ML estimates (not first-principles results)

Compound	Symmetry	Functional	Remark	Result
a-Mo8Si68C17H7 (ρ = 2.388 g/cm³)	-	ML-r2SCAN+rVV10	a learned potential made the glass; the potential biases the coordination	mean coordination 4.1
AgC6O2H4SCl	Ima2	ML-r2SCAN+rVV10	-	incompressibility K 16 GPa